Machine-learning estimates, not calculations

- 4H-carborundum, complex formed by aluminum incorporated on the silicon sublattice and interstitial iron: ML-HSE06 association energy (positive if bound) for Fermi energy at the conduction band edge 0.18 eV
- monoclinic hafnium dioxide, complex formed by indium incorporated on the hafnium sublattice and yttrium incorporated on the hafnium sublattice: estimated HSE06 association energy (positive if bound) for (In_Hf-Y_Hf) (q = 0) from In_Hf (q = 0) + Y_Hf (q = 0) 1.06 eV